Estimates, from a fitted model

For each compound: ML-estimated average volume per atom [Å³]; ML-estimated thermal expansion coefficient [10⁻⁶/K]
Mn4GeSeI2O7 | 16.78 11.8
DyMoBrO4 | 17.54 11.7
C7H5ClNS (space group P-1) | 11.79 30.0
CsNbCu2Se4 | 27.6 19.5
Ba5Ta2F2O9 | 17.24 12.2
CsHTiO3 | 15.38 18.4
Ta3Al2 | 16.74 7.9
B3Ce2Hf7 | 19.71 7.5
SmCuN2 | 12.97 9.6
CaZn3Ru4O12 | 10.50 8.7
LiGe2LaO6 | 12.84 9.5
Mg5P16Pd10 | 16.52 10.1
Sr2CoTcSe6 (space group P-1) | 23.3 16.1
HoCdPt4 | 17.51 10.0
KNaEuNbO5 | 14.78 12.2
Rb2Ca3S4O12 (space group P2_1/c) | 16.25 21.5
Ca2Yb2O5 | 13.76 10.1
Cs2Sn3CdTe8 | 39.6 21.2
SrMnS2 | 23.4 12.5
Lu6Ni2Mo | 22.8 11.6
NbSb2H8C4Br4 | 17.59 26.3
Ba8Ni7 | 31.1 19.3
Mg2Ru2O7 | 10.61 7.1
Sr2ZnO3 | 14.95 12.6